Ac2In24Sb3As23 [F-43m], In migration by the interstitial mechanism, charge: 3, path: the easiest by ML-r²SCAN+rVV10 on a learned potential's paths → migration barrier 0.70 eV
TlHgF<sub>3</sub> [Pm-3m], migration of the F interstitial, ion charge: -1, path: the easiest by ML-HSE06 on a learned potential's paths → migration barrier 0.28 eV
NiZn<sub>7</sub> [P-43m], Zn vacancy hopping, path: the easiest by ML-r²SCAN on a learned potential's paths → migration barrier 0.28 eV
TiZr<sub>2</sub>Se<sub>6</sub> [P-1], Ti vacancy hopping, ion charge: 2, path: the easiest by ML-HSE06 on a learned potential's paths → migration barrier 1.39 eV
Cu3Sn [Cmcm], Cu migration by the interstitial mechanism, path: the easiest by ML-r²SCAN on a learned potential's paths → migration barrier 0.09 eV
In<sub>26</sub>AlP<sub>27</sub> [F-43m], migration of the P interstitial, path: the easiest by ML-r²SCAN+rVV10 on a learned potential's paths → migration barrier 0.88 eV
Sc<sub>2</sub>IrO<sub>5</sub> [P2/m], O vacancy hopping, path: the easiest by ML-r²SCAN on a learned potential's paths → migration barrier 1.44 eV
Al<sub>8</sub>SbAs<sub>7</sub> [F-43m], Al vacancy hopping, ion charge: 3, path: the easiest by ML-HSE06 on a learned potential's paths → migration barrier 1.96 eV
MnGa2Cu2SiSe6S [P3m1], Se migration by the vacancy mechanism, charge: -2, path: the easiest by ML-r²SCAN+rVV10 on a learned potential's paths → migration barrier 0.98 eV
Mg<sub>2</sub>O [Pn-3m], migration of the Mg interstitial, ion charge: 1, path: the easiest by ML-r²SCAN on a learned potential's paths → migration barrier 0.32 eV
langasite-type Sr<sub>3</sub>Al<sub>3</sub>NbSi<sub>2</sub>O<sub>14</sub>, migration of the Sr interstitial, ion charge: 2, path: the easiest by ML-HSE06 on a learned potential's paths → migration barrier 0.73 eV
Ga<sub>4</sub>Ge<sub>3</sub> [C2/c], Ga vacancy hopping, path: the easiest by ML-r²SCAN on a learned potential's paths → migration barrier 0.58 eV
LiCl·H<sub>2</sub>O [Cmcm], migration of the Li interstitial, ion charge: 1, path: the easiest by ML-HSE06 on a learned potential's paths → migration barrier 0.28 eV
C<sub>8</sub>H<sub>5</sub>ClN<sub>2</sub>O<sub>6</sub> [P-1], C vacancy hopping, ion charge: 2, path: the easiest by ML-r²SCAN+U on a learned potential's paths → migration barrier 1.00 eV
caesium hydrogen selenate (CsHSeO<sub>4</sub>) [P2<sub>1</sub>/c], Cs vacancy hopping, ion charge: 2, path: the easiest by ML-HSE06 on a learned potential's paths → migration barrier 0.46 eV
Ca2SnO4 [Cmce], Ca migration by the vacancy mechanism, charge: 2, path: the easiest by ML-HSE06 on a learned potential's paths → migration barrier 0.86 eV